Predictions of a model fitted to DFT for known or invented materials (not calculations).

Y3BiO6 [Pca21], (010) surface by ML-r²SCAN+rVV10 -> ionization energy 5.3 eV